{"formula": "Li2W5S12", "sg": "#3", "xc": "ML-r2SCAN+rVV10", "energy of formation [eV per atom]": -0.94}
{"formula": "Sr3La6Ag7P4Ir3", "sg": "#12", "xc": "ML-HSE06 hybrid DFT", "estimated band gap [eV]": 0.00}